Learned estimates of DFT results for possibly hypothetical materials (not first-principles results):

According to ML-r²SCAN+rVV10, Pb16H12NiO12 in P-1 has an electron effective mass of 0.70 electron masses. At the ML-r²SCAN0 level, BaMg3Cd2B4O12 in P-1 shows a static dielectric constant of 9.0. At the ML-r²SCAN+rVV10 level, amorphous Al66Hf34 oxynitride with 23% N (remark: a learned potential made the glass) shows a Young's modulus of 166 GPa. At the ML-DFT-r2SCAN level, Li4TaN3 in Ibca (remark: without LO-TO splitting) shows a highest zone-center phonon of 880 cm⁻¹.